dibismuth tritelluride [R$\bar{3}$m, No. 166]
functional: ML-r2SCAN and r2SCAN+rVV10
electronic permittivity: 23.9

Cu$_{2}$HgGeS$_{4}$ [Pmn2$_{1}$, No. 31], point defect Sb$_\text{Ge}$
functional: ML-r2SCAN with HSE06 band edges
remark: further charges may be stable
transition level above valence band (+1/0): 0.91 eV

AlFeIr$_{2}$ intermetallic [Fm$\bar{3}$m, No. 225], (110) facet
functional: ML-r2SCAN meta-GGA
work function: 5.00 eV

InAs/In$_{x}$Al$_{1-x}$As (x = 0.4375) heterojunction, coherently strained to (001)-oriented GaAs
functional: ML-HSE06 with spin–orbit coupling
remark: this method failed a lab check
hole barrier from the first layer into the second: 0.49 eV

Pt$_{3}$Sn(111) bonded to baddeleyite-structured ZrO$_{2}$(111)
functional: ML-r2SCAN+rVV10 with HSE06 band edges
electron barrier: 1.85 eV

melt-quenched amorphous Ge$_{30}$Si$_{11}$Sb$_{14}$Se$_{45}$ (at.%)
functional: ML-r2SCAN+D3
remark: a learned potential made the glass
formation energy: -0.12 eV/atom

Rb$_{3}$AsTeS$_{3}$ [Pnma, No. 62]
functional: ML-r2SCAN meta-GGA
estimated band gap: 2.08 eV

calcium gallium vanadium oxide (Ca$_{2}$GaVO$_{6}$) [P2$_{1}$/c, No. 14]
functional: ML-r2SCANh
static permittivity: 54.2

magnesium zinc oxide (MgZn$_{2}$O$_{3}$) [P2$_{1}$, No. 4]
functional: ML-r2SCAN meta-GGA
electronic permittivity: 3.65

Ag6Cl5F [C2/m]
functional: ML-r2SCAN meta-GGA
energy of formation: -0.73 eV per atom

Na2Th2Cu6Mg2B4S13 [I222], (100) surface
functional: ML-r2SCAN meta-GGA
ionization potential: 4.80 eV

PtTe/1L-α-In$_{2}$Se$_{3}$ (octahedral In down)
functional: ML-r2SCAN+rVV10
unrelaxed work of separation: 0.36 J/m²

Cd$_{x}$Mg$_{1-x}$Se (x = 0.25)/In$_{0.4375}$Al$_{0.4375}$Ga$_{0.125}$As heterojunction, coherently strained to (110)-oriented InP
functional: ML-HSE06 with spin–orbit coupling
remark: this method failed a lab check
electron barrier from the first layer into the second: -0.24 eV

(10$\bar{1}$0) copper monobromide surface [P6$_{3}$mc, No. 186]
functional: ML-r2SCAN meta-GGA
ionization potential: 4.98 eV

BaLa$_{2}$Mn$_{3}$Ga$_{4}$S$_{13}$ [P4/mmm, No. 123]
functional: ML-GW (G0W0@HSE06)
estimated band gap: 2.97 eV

magnesium aluminum indium selenide (MgAlInSe$_{4}$) [I4/mcm, No. 140], (100) facet
functional: ML-r2SCAN+rVV10
surface energy: 0.40 J/m²

La$_{2}$In$_{2}$Sn intermetallic [Immm, No. 71]
functional: ML-r2SCAN meta-GGA
plasma frequency: 3.22 eV

Ho2SrGeO6 [Pmc21]
functional: ML-HSE06 hybrid DFT
static permittivity: 14.3

amorphous SiO$_{2}$/HfO$_{2}$ interface modified by an oxide layer of 75 at.% Nb and 25 at.% Tc on a cation basis
functional: ML-r2SCAN meta-GGA
remark: a learned potential made the glass; this method failed a lab check; the HfO2 is largely crystalline
threshold shift: -0.294 V

Fe2GeSe3 [Cc], interstitial Fe
functional: ML-r2SCAN with HSE06 band edges
remark: further charges may be stable
transition level above valence band (+1/0): 1.03 eV

KGdGe$_{2}$O$_{6}$ [C2/c, No. 15]
functional: ML-DD-RSH-CAM with spin-orbit coupling
estimated band gap: 7.52 eV

Na2InGaO4 [P-3m1]
functional: ML-r2SCAN meta-GGA
mean electron mass: 0.32 electron masses

Ag$_{4}$AsS$_{5}$ [I4/m, No. 87]
functional: ML-r2SCAN meta-GGA
shear modulus: 26.6 GPa

C$_{16}$H$_{12}$N$_{8}$S$_{2}$ [P$\bar{1}$, No. 2]
functional: ML-r2SCAN meta-GGA
remark: without LO-TO splitting
top optical phonon: 3201 cm⁻¹